Crystal, Functional, Remark, Electron barrier height [eV]
cubic RuSi(110) covered by tetragonal YSi2(103), ML-r2SCAN+rVV10 with HSE06 band edges, this method failed a lab check, 0.38